A fitted model's guesses for materials that may not exist:

Within ML-r2SCAN, TiNi2Ga on 3C-SiC(110) is found to have a specific interface energy γ_i of 1.87 J m-2.
ErTeF in #129 was studied in ML-r2SCAN (remark: 4f levels left out), where its estimated energy gap equals 1.00 eV.
Sr and Ag on each other's sites in SrYAgTe3 in Cmcm (charge: 0) was studied in ML-r²SCAN+rVV10, where its close anti-site pair energy equals 3.42 eV.
Within ML-r2SCAN, Hf2PbN in #194 is found to have an estimated energy gap of 0.00 eV.